* CaSiN₂ (space group I4̄2d), (110) slab: ML-r²SCAN surface energy γ 1.70 J/m2
* amorphous Se15Ga41Si11Te33: ML-r²SCAN+D3 (remark: a learned potential made the glass) estimated E_gap (excl. tail states) 1.51 eV
* NbCoIrZn (space group R-3): ML-r²SCAN plasma frequency 2.75 eV
* TaN (space group Fm3̄m), (210) slab: ML-r²SCAN oxygen adsorption energy calculated with the r²SCAN functional -1.64 eV
* bilayer Al2Si4O11: ML-r²SCAN+rVV10 (remark: this method failed a lab check) work of separation W_sep 0.239 J/m2
* CuTiCl6 (space group Pmm2): ML-r²SCAN+U bulk modulus K 13.5 GPa
* Nb₂O(PO₄)₂ (space group Cmce): ML-r²SCAN clamped-ion dielectric permittivity ε(∞) 4.56
* ZrNiPtRh (space group I4mm), (101) surface: ML-r²SCAN work function 4.35 eV